Properties predicted by machine learning for materials that may not exist (not calculations)

Ca3O5 in #64 | ML-r²SCAN | hole effective mass mh*: 2.44 mₑ
Ti2GeO6(2-1-11) surface in #162 | ML-r2SCAN+U+rVV10 | ionization potential: 7.82 eV
Fe4Pd5Ga in #123 | ML-r²SCAN | ωp: 5.74 eV
Sm4YGa15Bi10O36 in #8 | ML-r²SCAN | isotopically pure average lattice thermal conductivity at 300 K (r2SCAN, BTE): 3.13 W/m·K
Ca2Cl3F in C2/c | ML-r2SCAN+rVV10 | elastic shear modulus: 16.9 GPa
CaSnO3(01-12) (R-3) deposited on Sr2Ge(001) (Pnma) | ML-r2SCAN+rVV10 (remark: this method failed a lab check) | work of separation: 1.48 J/m2
Ca3Zn12Ag2Pd7 in #12 | ML-r²SCAN | ωp: 4.71 eV
Mn5CrO8 in #12 | ML-HSE06 | ε∞: 4.62
TiO2-ZrO2-La2O3 glass (molar ratio 68.4:28:3.6) | ML-r2SCAN+rVV10 (remark: a learned potential made the glass) | ΔEf: -3.46 eV/atom
ZnIn2SnP4 in #121, carbon replacing phosphorus | ML-DD-RSH-CAM (remark: further charges may be stable) | acceptor ionization energy (0/−): 0.03 eV
Hf0.8Pr0.2O1.9 on top of 4H-SiC | ML-r2SCAN with hybrid band edges (remark: a learned potential made the glass; this method failed a lab check; 4f levels left out) | conduction band offset (barrier for electrons): 0.73 eV
B2Ti2O7(010) surface in #14, from the bulk band edges | ML-r²SCAN | ionization potential: 8.08 eV
TaC(100) (Fm-3m) on CaTe(100) (Fm-3m) | ML-r2SCAN+rVV10 with HSE06 band edges (remark: this method failed a lab check) | Schottky barrier Φn: 0.73 eV
YCuTiS4 in #8 | ML-r²SCAN | formation energy per atom: -1.54 eV/atom
VIr/GaAs(110) | ML-r2SCAN with HSE06 band edges (remark: this method failed a lab check) | Schottky barrier Φn: 0.53 eV
Ca3ZnNi8Sn3HgPd8 in #129 | ML-r²SCAN | ωp: 3.12 eV
Cs2CeUSe6 in #225 | ML-r2SCAN+rVV10 (remark: without LO-TO splitting) | highest optical phonon frequency at Γ: 231 cm^-1
Lu3Zr8Sb7As2P2 in #12 | ML-r2SCAN+rVV10 | K0: 104 GPa
Ag(111) (Fm-3m) on BaMoO4(001) (I4_1/a) | ML-r2SCAN+rVV10 with HSE06 band edges (remark: this method failed a lab check) | Schottky barrier Φn: 1.21 eV
Os(0001) deposited on ZrO2(101) (tetragonal zirconia type) | ML-r2SCAN+rVV10 (remark: this method failed a lab check) | work of separation: 1.57 J/m2
WGe2/AlN(000-1) | ML-r2SCAN with HSE06 band edges (remark: this method failed a lab check) | Schottky barrier Φn: 2.52 eV
BiSb in #216, bismuth-on-antimony antisite defect | ML-r2SCAN+rVV10 with HSE06 band edges (remark: further charges may be stable) | acceptor ionization energy (0/−): 0.53 eV
SrCa2Al2N4 in #9 | ML-r²SCAN | formation energy per atom: -1.27 eV/atom
Zr(SeO4)2 in #7, carriers: electrons | ML-HSE06 with spin-orbit coupling where it matters, over all directions | effective mass of electrons: 1.03 mₑ
Al65B31H4 glass (density 2.712 g/cm³) | ML-r²SCAN (remark: a learned potential made the glass) | static dielectric constant ε0: 18.6
Sr2Al9V12Rh3(10-17) surface in #148 | ML-r²SCAN | surface energy per unit area: 1.62 J/m2
Lu3Pt gate electrode on Al2O3 | ML-r²SCAN (remark: a learned potential made the glass; this method failed a lab check) | gate electrode EWF: 3.38 eV
Fe71Co18B11 glass | ML-r²SCAN (remark: a learned potential made the glass; the modulus is about 15% above a fully relaxed glass's) | Young's modulus: 159 GPa
Y0.9Ge0.1O1.55 on top of InAs | ML-r2SCAN with hybrid band edges (remark: a learned potential made the glass; this method failed a lab check) | conduction band offset (barrier for electrons): 3.13 eV
LaSc4AuAg3 in #129 | ML-r²SCAN | formation energy per atom: -0.35 eV/atom
Y15Zr3Zn4Cu2Rh6 in #65 | ML-r²SCAN | elastic shear modulus: 34.7 GPa
In in #194, dilute Rh impurity | ML-r²SCAN | heat of solution ΔH_sol from the pure element: -0.21 eV